At the ML-r²SCAN level, amorphous Si61Ta39 oxynitride with 37% N (remark: a learned potential made the glass) shows a ΔE_f of -2.12 eV atom⁻¹. At the ML-r²SCAN level, amorphous silicon tantalum magnesium scandium oxide (Si0.6Ta0.24Mg0.12Sc0.04O1.98) (remark: a learned potential made the glass) shows a ΔE_f of -2.95 eV atom⁻¹. According to ML-r²SCAN, amorphous aluminum germanium yttrium oxide (Al0.46Ge0.37Y0.17O1.685) (remark: a learned potential made the glass) has a ΔE_f of -2.84 eV atom⁻¹. At the ML-r²SCAN level, amorphous Al38Y34Si16Ta12 oxide (remark: a learned potential made the glass) shows a ΔE_f of -3.32 eV atom⁻¹. According to ML-r²SCAN, amorphous Al43Sc33Si17Ta7 oxide (remark: a learned potential made the glass) has a ΔE_f of -3.26 eV atom⁻¹. According to ML-r²SCAN, amorphous silicon yttrium oxide (Si0.93Y0.07O1.965) (remark: a learned potential made the glass) has a ΔE_f of -2.97 eV atom⁻¹. According to ML-r²SCAN+D3, amorphous Ge22Si8Se70 (remark: a learned potential made the glass) has a ΔE_f of -0.21 eV atom⁻¹. At the ML-r²SCAN level, amorphous La65Sc22Si13 oxide (remark: a learned potential made the glass) shows a ΔE_f of -3.47 eV atom⁻¹. At the ML-r²SCAN+D3 level, amorphous S-Te-Ge-As (21 at.% Te, 9 at.% Ge and 8 at.% As, balance S) (remark: a learned potential made the glass) shows a ΔE_f of -0.02 eV atom⁻¹. At the ML-r²SCAN+D3 level, amorphous Se-Si-As (34 at.% Si and 16 at.% As, balance Se) (remark: a learned potential made the glass) shows a ΔE_f of -0.26 eV atom⁻¹. According to ML-r²SCAN+D3, amorphous Sn-Se-Si-Ga (43 at.% Se, 6 at.% Si and 5 at.% Ga, balance Sn) (remark: a learned potential made the glass) has a ΔE_f of -0.21 eV atom⁻¹. According to ML-r²SCAN, amorphous silicon strontium tantalum oxide (Si0.75Sr0.18Ta0.07O1.855) (remark: a learned potential made the glass) has a ΔE_f of -3.00 eV atom⁻¹.